# Approximate values from a learned model for real and hypothetical materials (not calculations)

Calculations on Sr$_2$LuPaO$_6$ [Fm$\bar{3}$m] with ML-r²SCAN yield a hole effective mass of 1.26 m_e.
Calculations on AgScCS4 [P2] with ML-r²SCAN yield a hole effective mass of 1.30 m_e.